At the ML-r2SCAN+rVV10 with HSE06 band edges level, ZrC(100)/WSSe monolayer (Se side down) (remark: this method failed a lab check) shows an n-type SBH of 0.66 eV. According to ML-r2SCAN+rVV10 with HSE06 band edges, TiSe₂/SnS monolayer (remark: this method failed a lab check) has an n-type SBH of 1.88 eV. At the ML-r2SCAN+rVV10 with HSE06 band edges level, monolayer GeSe on Td-WTe2 (remark: this method failed a lab check) shows an n-type SBH of 1.45 eV. According to ML-r2SCAN+rVV10 with HSE06 band edges, TiTe₂/Sb₂Te₃ monolayer (remark: this method failed a lab check) has an n-type SBH of 0.39 eV. At the ML-r2SCAN+rVV10 with HSE06 band edges level, Co(0001)/WSSe monolayer (S side down) (remark: this method failed a lab check) shows an n-type SBH of 0.58 eV. According to ML-r2SCAN+rVV10 with HSE06 band edges, Mg(10-10)/WSi₂N₄ monolayer (remark: this method failed a lab check) has an n-type SBH of 0.44 eV. According to ML-r2SCAN+rVV10 with HSE06 band edges, Sb(01-12)/GeS monolayer (remark: this method failed a lab check) has an n-type SBH of 1.14 eV. According to ML-r2SCAN+rVV10 with HSE06 band edges, monolayer SnS on Rh(110) (remark: this method failed a lab check) has an n-type SBH of 0.74 eV.